Estimates, from a fitted model

# ML-estimated fundamental gap [eV]; ML-estimated electronic permittivity
Ag2Sr0.8Ba0.2Nb4O12: 2.83, 5.6
Sb0.06In1.66As0.26S3: 2.20, 6.9
Mg3Ba2F10: 9.83, 2.06
TiLa4Se4O4: 0.51, 6.9
RuBaSe: 0.89, 8.3
RbIn0.98Ga0.02Te2: 1.79, 6.2
S0.3Se0.7: 2.08, 7.1
Zr7Ni2N14: 1.45, 9.2
Rb5Re0.85Sb0.15O6: 2.30, 3.05
AlZn2LiO4: 4.79, 3.02
BaCd1.2Mg0.8As2: 0.87, 10.6
ScZn2KCl2O3: 5.37, 2.90
Bi0.97In0.03I3: 1.79, 7.4
NaSrP: 1.70, 6.8
Rb2SeBr6: 2.05, 4.71
CdSbS3: 1.91, 8.3
Rb0.6K3.4P2Cd: 1.44, 4.86
Pb2Ti2Dy2La4O17: 2.83, 4.82
Bi2S0.1Se2.9: 0.50, 20.4
Al2GeS [I-42d]: 1.83, 8.5
MoTi3Ca3Ba2O14: 3.16, 4.74
Tl2TiCaO6: 2.60, 5.2
SrMgB1.96Sm0.04O5: 6.61, 2.75
Cs2Ti0.16Pd0.84Cl6 [Fm-3m, #225]: 1.81, 3.43